Estimates, from a fitted model

Table. ML-estimated Debye temperature θ_D [K].
YGeAg (space group #189): 334
Cs$_2$Sr$_3$(P$_2$O$_7$)$_2$ (space group #19): 319
Yb$_2$Te$_3$O$_6$S$_6$: 209
InSnPt intermetallic (space group #216): 220
SrAl0.77Ga0.23Ge: 277
BaIn$_{13}$ intermetallic: 148
nickel iron ruthenium phosphide (Ni$_{1.68}$Fe$_{1.1305}$Ru$_{0.1995}$P$_{0.99}$): 393
bismuth manganese yttrium oxide (Bi$_7$Mn$_8$Y$_{21}$O$_{12}$): 286
indium silver copper selenide (InAg$_{0.92}$Cu$_{0.08}$Se$_2$): 173
Cr$_3$Se$_2$S$_2$: 289
Ir0.6Ru0.4O2: 468
GaB2Rh2: 438
Lu(VOs)2: 275
lanthanum rhodium germanide (LaRhGe): 231
MgMn3B: 523
indium selenide (In$_3$Se$_4$): 178